Surrogate-model predictions

ML-estimated HSE06 predicts that a single Mn interstitial and the S-on-N substitution on neighbouring sites in wurtzite AlN (remark: shallow levels aren't counted) has a transition level above valence band (+3/+2) of 1.31 eV.
ML-estimated HSE06 gives an extra H atom between lattice sites next to Be on the Al sublattice in alpha-Al2O3 [R-3c] (remark: shallow levels aren't counted) a (+1/0) level measured from the valence band maximum of 0.63 eV.